Estimated by a model fitted to DFT

ML-predicted r2SCAN+rVV10 predicts that Pm-3m BaZrO3(110) on Fm-3m RbBr(110) has an ideal work of separation of 0.5 J/m^2.
ML-predicted r2SCAN+rVV10 gives FeB-type ZrGe (001) with a face-centered cubic Ag (110) overlayer an ideal work of separation of 1.91 J/m^2.
ML-predicted r2SCAN+rVV10 predicts that P63/mmc WSe2(0001) on Fm-3m Ba2MgWO6(100) has an ideal work of separation of 0.49 J/m^2.
ML-predicted r2SCAN+rVV10 predicts that α-Pt2Si (112) with a hexagonal Ho (10-10) overlayer has an ideal work of separation of 4 J/m^2.
ML-predicted r2SCAN+rVV10 gives orthorhombic Sb2Se3 (100) with an orthorhombic Ag2SO4 (011) overlayer an ideal work of separation of 0.48 J/m^2.
ML-predicted r2SCAN+rVV10 gives PbFCl-type BaHCl (001) with an α-Ta (110) overlayer (remark: this method failed a lab check: work of separation) an ideal work of separation of 0.64 J/m^2.
ML-predicted r2SCAN+rVV10 predicts that P63/mmc Cr2AlC(10-10) on I-42d CuGaSe2(101) (remark: this method failed a lab check: work of separation) has an ideal work of separation of 1.35 J/m^2.
ML-predicted r2SCAN+rVV10 predicts that β′-TaRu (101) with an antiperovskite Ti3AlC (100) overlayer has an ideal work of separation of 4.29 J/m^2.
ML-predicted r2SCAN+rVV10 predicts that cubic Pd3Sn (100) with a cubic YPt3 (110) overlayer has an ideal work of separation of 3.67 J/m^2.
ML-predicted r2SCAN+rVV10 predicts that Na(110) on TaB(101) (CrB structure) (remark: this method has passed no lab check, and failed one on pairs that react) has an ideal work of separation of 1.37 J/m^2.
ML-predicted r2SCAN+rVV10 predicts that Pnma FeB(110) on P63/mmc Mg(10-10) has an ideal work of separation of 1.69 J/m^2.
ML-predicted r2SCAN+rVV10 gives SiC (110) (F-43m) with an orthorhombic YGe3 (010) overlayer (remark: this method failed a lab check: work of separation) an ideal work of separation of 2.79 J/m^2.
ML-predicted r2SCAN+rVV10 gives Pm-3m HfIr3(100) on P41212 SiO2(001) (remark: this method failed a lab check: work of separation) an ideal work of separation of 2.7 J/m^2.
ML-predicted r2SCAN+rVV10 predicts that R-3m B13C2(01-15) on P6/mmm SrPd5(11-21) has an ideal work of separation of 3.38 J/m^2.
ML-predicted r2SCAN+rVV10 predicts that C2/m NbTe2(10-1) on P21212 As2SO6(001) (remark: this method failed a lab check: work of separation) has an ideal work of separation of 0.2 J/m^2.
ML-predicted r2SCAN+rVV10 gives hexagonal GdInO3 (10-10) with an orthorhombic SrSn (001) overlayer (remark: this method failed a lab check: work of separation) an ideal work of separation of 1.1 J/m^2.
ML-predicted r2SCAN+rVV10 gives Im-3m Nb(100) on F-43m ZnTe(110) (remark: this method failed a lab check: work of separation) an ideal work of separation of 2.09 J/m^2.
ML-predicted r2SCAN+rVV10 predicts that orthorhombic Si2N2O (010) with a γ′-Cu3Al (100) overlayer (remark: this method failed a lab check: work of separation) has an ideal work of separation of 1.98 J/m^2.
ML-predicted r2SCAN+rVV10 gives cubic FeCo (110) with a B2 VTc (110) overlayer an ideal work of separation of 5.12 J/m^2.
ML-predicted r2SCAN+rVV10 gives rhombohedral ZnSnF6 (11-20) with an α-Al (100) overlayer (remark: this method failed a lab check: work of separation) an ideal work of separation of 1.31 J/m^2.
ML-predicted r2SCAN+rVV10 predicts that the diamond-type C (001)/Os (0001) interface (remark: this method failed its lab check) has an ideal work of separation of 5.03 J/m^2.
ML-predicted r2SCAN+rVV10 gives orthorhombic CrB (010) with a hexagonal WC (10-11) overlayer an ideal work of separation of 4.88 J/m^2.
ML-predicted r2SCAN+rVV10 predicts that orthorhombic Zn2SnO4 (010) [spinel (110)] with a tetragonal Cu2ZnGeSe4 (101) overlayer has an ideal work of separation of 1.04 J/m^2.
ML-predicted r2SCAN+rVV10 predicts that antifluorite K2Te (110) with a cubic RbAu (110) overlayer has an ideal work of separation of 0.5 J/m^2.